{"formula": "glassy Se₀.₃₆Sb₀.₃As₀.₁₉Si₀.₁₅", "xc": "ML-r²SCAN+rVV10", "remark": "a learned potential made the glass", "density ρ [g/cm³]": 4.65}
{"formula": "amorphous Ag91Al9 oxynitride with 38% N", "xc": "ML-r²SCAN+rVV10", "remark": "a learned potential made the glass", "density ρ [g/cm³]": 7.42}
{"formula": "amorphous Si36Te24S40", "xc": "ML-r²SCAN+rVV10", "remark": "a learned potential made the glass", "density ρ [g/cm³]": 2.82}
{"formula": "amorphous Si88Mo12 oxide", "xc": "ML-r²SCAN+rVV10", "remark": "a learned potential made the glass", "density ρ [g/cm³]": 2.55}